RbGdTeO5 [Imm2] was studied in ML-r2SCAN, where its ionic permittivity equals 8.1.
Sr3Mn2Si4O14 [C2/c] was studied in ML-r²SCAN+U and HSE06, where its ionic permittivity equals 6.3.
Within ML-r²SCAN+rVV10 and HSE06, TlScTe2 [C2/m] is found to have an ionic permittivity of 15.9.
InGaP2O8 [P222] was studied in ML-r²SCAN and r²SCAN+rVV10, where its ionic permittivity equals 3.44.
Li-aegirine (LiFeSi2O6) [C2/c] was studied in ML-r²SCAN+U and HSE06, where its ionic permittivity equals 6.3.
K4Ti5O12 [P-3m1] was studied in ML-r2SCAN, where its ionic permittivity equals 30.6.
Within ML-r²SCAN and r²SCAN+rVV10, Cd4TeSeS2 [I-42m] is found to have an ionic permittivity of 3.51.
Within ML-r²SCAN and r²SCAN+rVV10, RbY2Cl7 [P-1] is found to have an ionic permittivity of 4.27.
Rb2HgF8 [C2/m] was studied in ML-r2SCAN, where its ionic permittivity equals 3.12.
Within ML-r2SCAN, FeGa2O4 [Pc] is found to have an ionic permittivity of 8.8.
Within ML-r²SCAN and r²SCAN+rVV10, USc2O6 [C2/c] is found to have an ionic permittivity of 15.4.
Cs3P7 [Cm] was studied in ML-r2SCAN, where its ionic permittivity equals 2.26.